Estimates for ideal, clean interfaces

formula & functional & remark & work of separation [J/m²] \\
\hline
Fm-3m LuS(100) on Pm-3m PdCu3(111) & estimated r²SCAN+rVV10 & - & 2.24 \\
cubic CdTe(111)B/cubic InSb(111)A & estimated r²SCAN+rVV10 & - & 1.09 \\
cubic BN(110)/cubic GaSb(110) & estimated r²SCAN+rVV10 & - & 0.32 \\
hexagonal AlB$_{2}$(10$\bar{1}$2)/cubic NbN(100) & estimated r²SCAN+rVV10 & - & 2.47 \\
orthorhombic Ga(111)/tetragonal In(001) & estimated r²SCAN+rVV10 & - & 1.13 \\
hexagonal TaS$_{2}$(0001)/orthorhombic Bi$_{2}$TeO$_{5}$(100) & estimated r²SCAN+rVV10 & this method failed a lab check: work of separation & 0.38 \\
hexagonal MoP(10$\bar{1}$1)/hexagonal SrAg$_{5}$(11$\bar{2}$1) & estimated r²SCAN+rVV10 & - & 2.25 \\
cubic Na$_{2}$S(111)/orthorhombic BaCu$_{2}$S$_{2}$(001) & estimated r²SCAN+rVV10 & - & 0.61 \\
monoclinic Co$_{2}$Al$_{9}$(001)/trigonal BaMg$_{2}$As$_{2}$(10$\bar{1}$1) & estimated r²SCAN+rVV10 & this method failed a lab check: work of separation & 1.07 \\
cubic Th(100)/cubic Co$_{2}$MnAl(100) & estimated r²SCAN+rVV10 & - & 3.51 \\
trigonal PtSe$_{2}$(0001)/orthorhombic InGaN$_{2}$(110) [wurtzite (10-10)] & estimated r²SCAN+rVV10 & this method failed a lab check: work of separation & 0.59 \\
cubic VRh$_{3}$(100)/monoclinic Pd$_{7}$Se$_{2}$(001) & estimated r²SCAN+rVV10 & - & 4.03 \\